- RbAs2O (131) in #12: ML-r2SCAN ionization potential (IP) 3.94 eV
- HfO2 in Fd-3m, (110) surface: ML-r2SCAN ionization potential (IP) 6.68 eV
- magnesium zirconium nitride MgZrN2 in #166, (02-21) face: ML-r2SCAN ionization potential (IP) 4.36 eV
- Y-type hexaferrite BaZnFe6O11 (11-26): ML-r2SCAN+U+rVV10 ionization potential (IP) 5.09 eV
- AgMg3AuO5 in Cm, (010) surface: ML-r2SCAN ionization potential (IP) 4.90 eV
- Hg2As3P (11-2) in #4: ML-r2SCAN ionization potential (IP) 4.97 eV
- PdSe in P42/m, (121) surface: ML-r2SCAN+rVV10 ionization potential (IP) 5.61 eV
- ZnSb2O6 (101) in #136: ML-r2SCAN ionization potential (IP) 7.56 eV
- AcZrO2N (010) in #7: ML-r2SCAN ionization potential (IP) 4.51 eV
- CsKGdLuO4 (001) in #10: ML-r2SCAN+rVV10 ionization potential (IP) 1.55 eV
- strontium cadmium titanium oxide SrCdTiO4 in #129, (001) face: ML-r2SCAN+rVV10 ionization potential (IP) 4.80 eV
- Si2S3 (010) in #14: ML-r2SCAN ionization potential (IP) 6.42 eV
- Tl2SiTe2Se (001) in #14: ML-r2SCAN+rVV10 ionization potential (IP) 4.85 eV
- Li2Al7InSb8Br2 (101) in #128: ML-r2SCAN+rVV10 ionization potential (IP) 4.97 eV
- C6H5O2N (01-1) in #2: ML-r2SCAN+rVV10 ionization potential (IP) 5.64 eV
- BiTeBr (331) in #216: ML-r2SCAN+rVV10 ionization potential (IP) 5.83 eV
- BeRe2O8 in P-3m1, (10-11) surface: ML-r2SCAN ionization potential (IP) 8.95 eV
- CsRb3Sr2Br6Cl2 in Pbam, (001) surface: ML-r2SCAN ionization potential (IP) 6.22 eV
- Tl2MgO4 in Fd-3m, (100) surface: ML-r2SCAN ionization potential (IP) 6.00 eV
- Cd2TeSe (112) in #115: ML-r2SCAN ionization potential (IP) 5.72 eV
- magnesium nickel zirconium oxide MgNiZrO4 in #51, (001) face: ML-r2SCAN ionization potential (IP) 5.71 eV
- Bi2P4Se13 in P-62m, (11-21) surface: ML-r2SCAN ionization potential (IP) 5.63 eV
- Ba2B2S5 in Cmcm, (111) surface: ML-r2SCAN+rVV10 ionization potential (IP) 5.44 eV
- C12H10CuN6S2 in P-1, (110) surface: ML-r2SCAN+rVV10 ionization potential (IP) 5.78 eV